Estimated by a model fitted to DFT

formula & symmetry & case & functional & remark & result \\
\hline
4H-SiC & - & Cr on Si's site next to O on C's site & ML-HSE06 & - & binding energy at E_F = the conduction band's bottom 1.62 eV \\
monoclinic HfO2 & P21/c & single In atom replacing Hf next to an empty Hf lattice site & ML-HSE06 & - & neutral binding energy 0.8 eV \\
zinc-blende GaAs & - & complex of calcium in place of one gallium atom and magnesium on the gallium site & ML-HSE06 & shallow levels aren't counted & E_C − ε(-1/-2) 1.03 eV \\
C & Fd-3m & Bi_C–V_C complex [0], diamond-cubic & ML-predicted r2SCAN & - & energy barrier for diffusion (excluding formation) 10.21 eV \\
wurtzite AlN & - & As_N-Be_i pair & ML-HSE06 & shallow levels aren't counted & E(+2/0) − E_VBM 3.79 eV \\
wurtzite ZnO & - & substitutional Mg on the Zn site directly beside Hf at a site normally held by Zn & surrogate HSE06 & - & binding energy (positive if they attract) (Hf_Zn(+2) + Mg_Zn(0) → Hf_Zn–Mg_Zn(+2)) 0.02 eV \\
diamond cubic Si & Fd-3m & Cl_i interstitial next to a Na atom at an interstitial site & ML-estimated HSE06 & - & binding energy of the pair in charge state +2 -0.06 eV \\
rutile SnO2 & - & complex of Ni at an interstitial site and the S-on-O substitution at nearest-neighbour separation & ML-estimated HSE06 & - & neutral-state association energy 0.39 eV \\
monoclinic ZrO2 & P21/c & nearest-neighbour configuration of P occupying one Zr site and the Zr interstitial & surrogate HSE06 & shallow levels aren't counted & energy of the +1/0 transition below the conduction band bottom 1.04 eV \\
wurtzite GaN & - & 1NN complex of one Si atom in place of a host Ga atom with a single Co interstitial & ML-estimated HSE06 & - & binding energy (positive if they attract) (between neutral defects) -0.5 eV \\
bixbyite In2O3 & Ia-3 & Ca on In's site next to Cd on In's site & estimated HSE06 & - & binding energy, neutral complex from neutral partners 0.8 eV \\
sinoite (Si2N2O) & - & vacancy on the O sublattice directly beside interstitial N & ML-predicted HSE06 & - & stabilization energy of the pair in v_O(+2) + N_i(0) → v_O–N_i(+2) 1.86 eV \\